Machine-learning estimates:

monoclinic Pd5Co4Ge(010) surface (C2/m) by ML-RPBE → adsorption energy of OH by RPBE 0.28 eV
orthorhombic NpNiZn(001) surface (Imma) by ML-RPBE → adsorption energy of H by RPBE -0.39 eV
RbNiThS3 (Cmcm), (112) surface by ML-RPBE → adsorption energy of H by RPBE 0.02 eV
rhombohedral Sc2Sn3Te6(0001) surface (R-3m) by ML-RPBE → adsorption energy of S by RPBE 1.03 eV
rhombohedral Sb2Te3(0001) surface (R-3m) by ML-RPBE → adsorption energy of O by RPBE 2.05 eV
Eu2Zr5Ga6Rh2 (P-1), (113) surface by ML-RPBE → adsorption energy of Cl by RPBE -2.31 eV
monoclinic Y6AgSe5(114) surface (C2/m) by ML-RPBE → adsorption energy of OH by RPBE -1.67 eV
tetragonal MgCdSi2P4(100) surface (I-4) by an ML model of the study of adsorption in HSE06 (starting from r2SCAN's structures) → adsorption energy of O by HSE06 -1.07 eV
trigonal NiCrTeO6(0001) surface (P-31c) by ML-DFT-r2SCAN → adsorption energy of Cl by r2SCAN 0.61 eV
hexagonal Zr5CP3(0001) surface (P63/mcm) by ML-RPBE → adsorption energy of C by RPBE 1.54 eV
monoclinic Al5SnAs3S(001) surface (Cm) by ML-RPBE → adsorption energy of H by RPBE -0.11 eV
AlSb (P-3m1), (01-12) surface by ML-RPBE → adsorption energy of N by RPBE 0.40 eV